Values estimated by a neural network for known or invented materials.

Calculations on SrFeAsO in P6_3mc, no. 186 with ML-r²SCAN yield an effective mass (holes) of 1.1 m_e.
Calculations on ScZr3N5 in Cmcm, no. 63 with ML-r²SCAN yield an effective mass (holes) of 0.8 m_e.
With ML-r²SCAN, we obtain for Ba2ZnIrO6 in Fm-3m, no. 225 an effective mass (holes) of 2.5 m_e.
With ML-r²SCAN+U, we obtain for CuMgRb4O8 in P1, no. 1 an effective mass (holes) of 14 m_e.
With ML-r²SCAN+rVV10, we obtain for RbAg2Ge2AsSeS7 in P-421m an effective mass (holes) of 1.6 m_e.
With ML-r²SCAN+rVV10, we obtain for Ba4PbCl10 in R-3m an effective mass (holes) of 4 m_e.
Calculations on Ac2ScVO6 in P-1, no. 2 with ML-r²SCAN+U yield an effective mass (holes) of 12 m_e.
With ML-r²SCAN+rVV10, we obtain for Cr2S2IBr in Pmm2, no. 25 an effective mass (holes) of 0.7 m_e.
Calculations on SmAlSF4 in Pm, no. 6 with ML-r²SCAN+rVV10 yield an effective mass (holes) of 1.2 m_e.
With ML-r²SCAN+rVV10, we obtain for Tl2TiBr2F4 in I4/mmm an effective mass (holes) of 1.0 m_e.
Calculations on Mg2GeTe3 in Pm, no. 6 with ML-r²SCAN+rVV10 yield an effective mass (holes) of 0.5 m_e.
Calculations on K3Y2AsSe6 in C2/m, no. 12 with ML-r²SCAN+rVV10 yield an effective mass (holes) of 1.9 m_e.
Calculations on Cs4GeSiSe6 in Cm with ML-r²SCAN+rVV10 yield an effective mass (holes) of 4 m_e.
Calculations on AcMnTeO6 in Cc with ML-r²SCAN+U yield an effective mass (holes) of 6 m_e.
With ML-r²SCAN, we obtain for KBa2AtO6 in R-3, no. 148 an effective mass (holes) of 4 m_e.
With ML-r²SCAN+rVV10, we obtain for C14H18S2O5 in P-1 an effective mass (holes) of 9 m_e.
Calculations on TlMgF3 fluoroperovskite with ML-r²SCAN+U yield an effective mass (holes) of 1.4 m_e.
Calculations on ZrCu2Te8As6Se4 in P21/c with ML-r²SCAN yield an effective mass (holes) of 0.7 m_e.
Calculations on CeAcO2Te in I4mm, no. 107 with ML-r²SCAN yield an effective mass (holes) of 24 m_e.
With ML-r²SCAN, we obtain for BaMg2S3 in Cmcm, no. 63 an effective mass (holes) of 1.0 m_e.
Calculations on FrRb3Li6F10 in P1, no. 1 with ML-r²SCAN yield an effective mass (holes) of 10 m_e.
With ML-r²SCAN, we obtain for Dy2OSeCl2 in P6_3/m, no. 176 an effective mass (holes) of 1.5 m_e.
Calculations on YMgTiS4 in P3, no. 143 with ML-r²SCAN yield an effective mass (holes) of 6 m_e.
Calculations on Sr5ZrTi4O15 in P4/mmm with ML-r²SCAN yield an effective mass (holes) of 2.2 m_e.